Approximate values from a learned model for real and hypothetical materials

Within ML-r2SCAN meta-GGA, TiRh<sub>3</sub>Zn<sub>2</sub> (P4/mmm) is found to have a product of resistivity and mean free path of 17 ×10⁻¹⁶ Ω m².
CaNi<sub>2</sub>Ga<sub>2</sub> (I4/mmm) was studied in ML-r2SCAN meta-GGA, where its product of resistivity and mean free path equals 11 ×10⁻¹⁶ Ω m².
Li2Ni2H5 (P4/mmm) was studied in ML-r2SCAN meta-GGA, where its product of resistivity and mean free path equals 17 ×10⁻¹⁶ Ω m².
V6RuRh (P-3m1) was studied in ML-r2SCAN meta-GGA, where its product of resistivity and mean free path equals 12 ×10⁻¹⁶ Ω m².
Within ML-r2SCAN meta-GGA, Li<sub>3</sub>TbMg<sub>3</sub>Mn<sub>6</sub>Al<sub>12</sub> (P6<sub>3</sub>/mmc) is found to have a product of resistivity and mean free path of 33 ×10⁻¹⁶ Ω m².
V6FePt (Pm-3) was studied in ML-r2SCAN meta-GGA, where its product of resistivity and mean free path equals 16 ×10⁻¹⁶ Ω m².
Within ML-r2SCAN meta-GGA, Co<sub>3</sub>In (P6<sub>3</sub>/mmc) is found to have a product of resistivity and mean free path of 10 ×10⁻¹⁶ Ω m².
CaPbAs (P4/nmm) was studied in ML-r2SCAN+rVV10, where its product of resistivity and mean free path equals 25 ×10⁻¹⁶ Ω m².
SrMg<sub>2</sub>Cr<sub>3</sub>Pd<sub>6</sub> (P4mm) was studied in ML-r2SCAN meta-GGA, where its product of resistivity and mean free path equals 25 ×10⁻¹⁶ Ω m².
Within ML-r2SCAN meta-GGA, Ti<sub>4</sub>Nb<sub>12</sub>NiMo<sub>10</sub> (P4/nmm) is found to have a product of resistivity and mean free path of 9 ×10⁻¹⁶ Ω m².
Ti<sub>3</sub>Co<sub>5</sub> (Cmmm) was studied in ML-r2SCAN meta-GGA, where its product of resistivity and mean free path equals 17 ×10⁻¹⁶ Ω m².
ThIr<sub>2</sub> (P6<sub>3</sub>/mmc) was studied in ML-r2SCAN meta-GGA, where its product of resistivity and mean free path equals 41 ×10⁻¹⁶ Ω m².
SrMnAl4Si2 (P4/mmm) was studied in ML-r2SCAN meta-GGA, where its product of resistivity and mean free path equals 32 ×10⁻¹⁶ Ω m².
BaNiSb<sub>2</sub> (Cmcm) was studied in ML-r2SCAN+rVV10, where its product of resistivity and mean free path equals 26 ×10⁻¹⁶ Ω m².
Sr<sub>3</sub>Y (C2/m) was studied in ML-r2SCAN meta-GGA, where its product of resistivity and mean free path equals 49 ×10⁻¹⁶ Ω m².
Within ML-r2SCAN meta-GGA, Sm<sub>2</sub>MgNb<sub>3</sub>N<sub>6</sub> (C2/m) is found to have a product of resistivity and mean free path of 21 ×10⁻¹⁶ Ω m².
Au<sub>6</sub>MgZn<sub>2</sub> (Immm) was studied in ML-r2SCAN meta-GGA, where its product of resistivity and mean free path equals 11 ×10⁻¹⁶ Ω m².
PuMn2Si2 (I4/mmm) was studied in ML-r2SCAN meta-GGA, where its product of resistivity and mean free path equals 54 ×10⁻¹⁶ Ω m².
Hf<sub>3</sub>Zn<sub>4</sub>Fe<sub>3</sub>As<sub>4</sub>Pd<sub>7</sub> (Cmmm) was studied in ML-r2SCAN meta-GGA, where its product of resistivity and mean free path equals 35 ×10⁻¹⁶ Ω m².
HfRu<sub>2</sub>P<sub>2</sub> (I4/mmm) was studied in ML-r2SCAN meta-GGA, where its product of resistivity and mean free path equals 13 ×10⁻¹⁶ Ω m².
Co<sub>3</sub>Cu<sub>5</sub> (P4/nmm) was studied in ML-r2SCAN meta-GGA, where its product of resistivity and mean free path equals 8 ×10⁻¹⁶ Ω m².
HfNb<sub>2</sub>Bi<sub>2</sub> (Immm) was studied in ML-r2SCAN meta-GGA, where its product of resistivity and mean free path equals 21 ×10⁻¹⁶ Ω m².
Ni<sub>2</sub>Sn (Pnma) was studied in ML-r2SCAN meta-GGA, where its product of resistivity and mean free path equals 12 ×10⁻¹⁶ Ω m².
AgPt2CoN (P4/mmm) was studied in ML-r2SCAN meta-GGA, where its product of resistivity and mean free path equals 16 ×10⁻¹⁶ Ω m².